Source of all values: a machine-learned model estimating the named method's output, not calculations or measurements. Some random noise has been added.

For the segregation energy (minimum dopant energy over interface sites minus its energy within the semiconductor) of a single bismuth atom replacing Ge at an interface site in the a-La0.6Al0.4O1.5/Ge(100) stack (remark: an idealized interface; a learned potential made the glass), ML-r2SCAN meta-GGA yields about -0.4 eV.
If ML-r2SCAN meta-GGA is used for one antimony atom in place of a host Si atom at the buried interface of Mg-covered Si(111) (remark: an idealized interface), the resulting dopant segregation energy (positive if the dopant prefers the semiconductor interior to every interface site) is about -1.06 eV.
The predicted relaxed separation energy per unit area for K(110) deposited over fluorine at a dose of 1.3e15 cm^-2 on TaN-terminated TaN(10-11) (tungsten carbide type) (remark: not checked against measurements), using ML-r2SCAN meta-GGA, is about 0.2 J/m2.
Based on ML-r2SCAN meta-GGA, the bulk-to-interface segregation energy for an interface between a-Al2Hf2O7 and Si(100) containing an extra sodium atom between lattice sites (remark: an idealized interface; a learned potential made the glass) is estimated at about -3.34 eV.
The ML-HSE06 hybrid DFT result for the binding energy (positive if they attract) (between neutral defects) of the Mn_Ge-Mo_Ge complex in diamond-cubic germanium is about 1.6 eV.
We consider an overlayer of W(110) on ζ-Fe2N-structured V2C(111) with sulfur at a dose of 1.1e15 cm^-2 at the buried interface (remark: this method has passed no lab check, and failed one on pairs that react), for which the ML-r2SCAN+rVV10 work of adhesion (energy per area to part the interface into relaxed surfaces, leaving the impurity where the energy is lower) is 2.2 J/m2.
Using ML-HSE06 hybrid DFT, we find that the association energy (positive = bound) for neutral defects for a vacancy of O next to interstitial Li in rutile TiO2 (P42/mnm) is 0.2 eV.
The ML-r2SCAN meta-GGA number for the segregation energy (negative when the best interface site is more stable than a site inside the semiconductor) of an extra sulfur atom between lattice sites where ZrSi2 meets SiGe(110) (remark: an idealized interface) is -3.2 eV.
Here the binding energy (positive if they attract) (between neutral defects) for a vacancy of O next to interstitial Sc in Si2N2O (Cmc21) is given by ML-HSE06 hybrid DFT as about 2.4 eV.
What does ML-HSE06 hybrid DFT give for the binding energy Eb (positive if bound) for neutral defects of the C–Ga complex (C_{Ge}–Ga_{Ge}) in α-germanium? about 0.0 eV.
Entry for Al on Si's site next to interstitial W in diamond cubic Si (Fd-3m): ML-HSE06 hybrid DFT binding energy (positive if they attract) (between neutral defects) = 1.2 eV.
